Rough figures, taken from calculations and perturbed at random

approximate HSE06 run on θ-Al2O3, N_O-Si_Al pair finished: binding energy of the +2 complex = -0.39 eV
approximate HSE06 run on β-Si3N4, C occupying one N site directly beside P at a site normally held by Si finished: ε(+1/0) referenced to the valence band edge = 0.65 eV